Estimates, from a fitted model

For each compound: ML-estimated heat of formation [eV/atom]; ML-estimated volume per atom [Å³]
ThTa2 is -0.01, 23
Th₂Pr intermetallic is -0.04, 34
rubidium thorium iodide (Rb₂ThI₆) is -1.6, 45
plutonium americium oxide (Pu₀.₉₉Am₀.₀₁O₂) is -3.7, 13.0
thorium sulfide (ThS₁₃) is -0.38, 26
zirconium uranium oxide (Zr₂UO₆) is -3.7, 12.7
lithium rubidium plutonium chloride (LiRb₂PuCl₆) is -2.3, 29
U2Rh2Si (space group P42/mnm) is -0.69, 18.5
U₂TeCl₂O₁₀ is -2.2, 18.2
PaPt is -1.0, 22
plutonium tin oxide (PuSnO₄) is -2.8, 12.8
Pu₂In₁₇ intermetallic is -0.22, 25
PoBr₂ is -0.45, 34
Na4PuTe4 is -1.1, 33
Sc6U2Se (space group C2/m) is -0.42, 24
manganese uranium oxide (Mn₂UO₆) is -2.6, 11.8